1. Mn7V3Ag5Pt3 (Pmm2): ML-r2SCAN meta-GGA elastic constant C13 81 GPa